# ML estimates

We ran ML-r2SCAN+rVV10 on triclinic Ge14H10BrMnN2O3Mo (P-1, triclinic) and found that its effective mass (holes) is 3.4 m_e.
We ran ML-r²SCAN on PdGa2S4 (P2/c) and found that its effective mass (holes) is 1.44 m_e.
When monoclinic K4AgAuP2 (C2/m, monoclinic) is calculated with ML-r2SCAN+rVV10, the effective mass (holes) is 2.47 m_e.
We ran ML-r2SCAN+rVV10 on monoclinic TlSbO2 (C2/c, monoclinic) and found that its effective mass (holes) is 1.12 m_e.
We ran ML-r²SCAN on orthorhombic EuCuF5 (P2_12_12_1, orthorhombic) and found that its effective mass (holes) is 17.2 m_e.
When monoclinic Ba2Ca9La3H31 (Cm, monoclinic) is calculated with ML-r²SCAN, the effective mass (holes) is 1.90 m_e.
When monoclinic MgInRhO4 (P2_1, monoclinic) is calculated with ML-r²SCAN, the effective mass (holes) is 3.4 m_e.
We ran ML-r2SCAN+rVV10 on orthorhombic FrLiAg2Cl4 (I222, orthorhombic) and found that its effective mass (holes) is 0.93 m_e.
When monoclinic S8H10Br2 (C2/c, monoclinic) is calculated with ML-r2SCAN+rVV10, the effective mass (holes) is 2.71 m_e.
We ran ML-r2SCAN+U on monoclinic SrCe2VO5 (P2_1, monoclinic) and found that its effective mass (holes) is 18.3 m_e.
We ran ML-r2SCAN+rVV10 on monoclinic Ca12Nb2Te2Se19 (Pm, monoclinic) and found that its effective mass (holes) is 1.55 m_e.
We ran ML-r2SCAN+rVV10 on monoclinic Li3GdBr6 (C2, monoclinic) and found that its effective mass (holes) is 2.08 m_e.
When rhombohedral KBe2AlF8 (R-3m, rhombohedral) is calculated with ML-r²SCAN, the effective mass (holes) is 12.3 m_e.
When monoclinic HfSn2S4 (C2/m, monoclinic) is calculated with ML-r2SCAN+rVV10, the effective mass (holes) is 0.60 m_e.
When monoclinic Sr2IrVO6 (C2/m, monoclinic) is calculated with ML-r2SCAN+U, the effective mass (holes) is 2.04 m_e.
We ran ML-r2SCAN+rVV10 on monoclinic H25Pb3C22Cl3O9 (P2, monoclinic) and found that its effective mass (holes) is 3.7 m_e.